Surrogate-model predictions for possibly hypothetical materials (not simulated directly)

ML-DFT-r2SCAN gives orthorhombic Au1 Ge2 Mg2 Sc1 Zn28 [Cmmm, orthorhombic] an ε$_{2}$^inter(1.5 eV) of 49.8. ML-DFT-r2SCAN predicts that Sr2NiGa5Si [Cmcm] has an ε$_{2}$^inter(2 eV) of 21.1.